Estimates for ideal, clean interfaces

[ML-r²SCAN+rVV10] face-centered cubic Pt(110) deposited on tetragonal Sr2TiO4(110) (remark: this method failed a lab check: work of separation): work of separation W_sep = 1.47 J m⁻²
[ML-r²SCAN+rVV10] P4/mmm BaNb7O9(001) on F-43m ZnTe(110) (remark: this method failed a lab check: work of separation): work of separation W_sep = 0.58 J m⁻²
[ML-r²SCAN+rVV10] face-centered cubic Pt(100) deposited on orthorhombic Sr2In2O5(100) (remark: this method failed a lab check: work of separation): work of separation W_sep = 2.14 J m⁻²
[ML-r²SCAN+rVV10] Imm2 Cu2GeTe3(010) on C2/m MgMoO4(110) (remark: this method failed a lab check: work of separation): work of separation W_sep = 0.25 J m⁻²
[ML-r²SCAN+rVV10] Pnma IrGe(011) on Pm-3m TlBr(100) (remark: this method failed a lab check: work of separation): work of separation W_sep = 0.7 J m⁻²
[ML-r²SCAN+rVV10] hexagonal ZrNi3(10-10) deposited on hexagonal Re(10-10): work of separation W_sep = 5.76 J m⁻²
[ML-r²SCAN+rVV10] cubic YbHg(111) deposited on cubic ScPdSb(100) (remark: this method failed a lab check: work of separation): work of separation W_sep = 1.75 J m⁻²
[ML-r²SCAN+rVV10] face-centered cubic Al(100) deposited on orthorhombic MgB4(100) (remark: this method failed a lab check: work of separation): work of separation W_sep = 1.31 J m⁻²
[ML-r²SCAN+rVV10] Mg(0001) on Sn-terminated Ti2SnC(0001) (remark: this method has passed no lab check, and failed one on pairs that react): work of separation W_sep = 1.6 J m⁻²
[ML-r²SCAN+rVV10] orthorhombic AlGaN2(110) [wurtzite (10-10)] deposited on orthorhombic MgSiN2(100): work of separation W_sep = 4.3 J m⁻²
[ML-r²SCAN+rVV10] hexagonal Ti(10-11) deposited on rhombohedral Ni3C(10-14): work of separation W_sep = 5.67 J m⁻²
[ML-r²SCAN+rVV10] Fm-3m Co2FeAl(100) on R-3c Zr3O(10-11): work of separation W_sep = 4.17 J m⁻²
[ML-r²SCAN+rVV10] trigonal TiSe2(0001) deposited on rhombohedral double perovskite Ba2BiSbO6(01-12) (remark: this method failed a lab check: work of separation): work of separation W_sep = 0.38 J m⁻²
[ML-r²SCAN+rVV10] L12-ordered CuAu3(100) deposited on hexagonal C(0001): work of separation W_sep = 0.45 J m⁻²
[ML-r²SCAN+rVV10] cubic HfC(100) deposited on tetragonal ZnF2(100) (remark: this method failed a lab check: work of separation): work of separation W_sep = 1.29 J m⁻²
[ML-r²SCAN+rVV10] tetragonal WB(001) deposited on orthorhombic FeAl3Si2(100): work of separation W_sep = 2.99 J m⁻²